# ML estimates (not simulated directly)

With ML-r²SCAN, we obtain for Zn₅Fe₆Co₄S₂₀ (P-1) a predicted band gap of 0.23 eV.

Calculations on MgIn2O4 (Fd-3m) with ML-r2SCAN+rVV10 yield a mean electron mass of 0.28 electron masses.